Surrogate-model predictions

## β-Si3N4, nearest-neighbor pair of an Al_Si substitution and substitutional Al on the Si sublattice
surrogate HSE06 results
remark: shallow levels aren't counted
transition level below conduction band (0/-1): 5.11 eV

## InGaZnO4 in P2/m, Li_Ga-Mg_In pair, an ordered alloy
ML-HSE06 results
remark: shallow levels aren't counted
ε(+1/0) measured down from the conduction band edge: 2.69 eV

## diamond cubic Si in Fd-3m, complex of one Pd atom in place of a host Si atom and the Na_i defect at nearest-neighbour separation
ML-predicted HSE06 results
remark: shallow levels aren't counted
charge transition level (0/-1) below the conduction band minimum: 0.2 eV

## HfZrO4 in Pc, In_Hf-O_i complex, an ordered alloy
ML-HSE06 results
remark: shallow levels aren't counted
-3/-5 transition level relative to the CBM (downward): 0 eV

## 4H-SiC in P63mc, first-neighbour pair formed by the Li_i defect and a single H interstitial
ML-HSE06 results
remark: shallow levels aren't counted
+2/0 thermodynamic level below the CBM: 1.92 eV

## α-Al2O3 in R-3c, C on the Al sublattice and an interstitial Cu atom side by side
ML-HSE06 results
remark: shallow levels aren't counted
CBM-referenced depth of ε(+3/+2): 6 eV

## β-Ga2O3, interstitial C beside Sc substituting for Ga
ML-HSE06 results
remark: shallow levels aren't counted
+1/0 thermodynamic level below the CBM: 0.97 eV

## c-In2O3, Al_In-C_i complex
ML-HSE06 results
remark: shallow levels aren't counted
transition level below conduction band (+2/+1): 0.11 eV

## wurtzite GaN, As on N's site next to interstitial O
estimated HSE06 results
remark: shallow levels aren't counted
distance of the 0/-2 level below the conduction band: 0.65 eV

## zircon (ZrSiO4), interstitial O paired with the Ca-on-Si substitution at nearest-neighbour distance
ML-HSE06 results
remark: shallow levels aren't counted
depth of the -1/-2 level below the CBM: 4.18 eV

## monoclinic HfO2, B on Hf's site next to interstitial Hf
ML-predicted HSE06 results
remark: shallow levels aren't counted
distance of the -1/-2 level below the conduction band: 0.37 eV

## monoclinic ZrO2, C_O-W_Zr pair
ML-HSE06 results
remark: shallow levels aren't counted
depth of the -1/-2 level below the CBM: 0.54 eV

## bixbyite Y2O3, single P atom replacing Y with Ge at a site normally held by Y as its nearest neighbour
surrogate HSE06 results
remark: shallow levels aren't counted
energy of the -4/-5 transition below the conduction band bottom: 0.02 eV

## rutile GeO2, Mg replacing a Ge atom next to W at a Ge site
ML-predicted HSE06 results
remark: shallow levels aren't counted
ε(0/-1) measured down from the conduction band edge: 0.23 eV